Estimated by a model fitted to DFT

Compound & Symmetry & System & Theory & Remark & Result \\
\hline
cubic boron nitride & - & Fe$_{B}$–Si$_{B}$ pair & ML-HSE06 & shallow levels aren't counted & E(+1/0) - E$_{VBM}$ 3.1 eV \\
LaAlO3 & R-3c & Si migration by the interstitial mechanism, rhombohedral, charge -2 & surrogate r2SCAN & - & migration barrier 1.28 eV \\
germanium & - & Bi$_{Ge}$–N$_{i}$ pair & ML-predicted HSE06 & - & binding energy of the complex for E$_F$ at the CBM (isolated defects minus complex) 0.75 eV \\
Rh & Fm-3m & Au migration by the vacancy mechanism, fcc, on Rh's site, paired with a vacancy of Rh & ML-predicted r2SCAN & - & migration barrier 1.8 eV \\